Machine-learning estimates, not calculations

P63/mmc Cr2AlC(0001) on I4/mcm CuAl2(101); surrogate r2SCAN+rVV10; ideal work of separation: 4.12 J m-2
fluorite-type PrH$_{2}$(111)/tetragonal Ag$_{2}$BaGeS$_{4}$(100); surrogate r2SCAN+rVV10 (remark: this method failed a lab check: work of separation); ideal work of separation: 1.21 J m-2
fcc Th(100)/cubic Ir(100); surrogate r2SCAN+rVV10; ideal work of separation: 5.07 J m-2
hexagonal InN(10$\bar{1}$0)/tetragonal NiF$_{2}$(100); surrogate r2SCAN+rVV10; ideal work of separation: 0.97 J m-2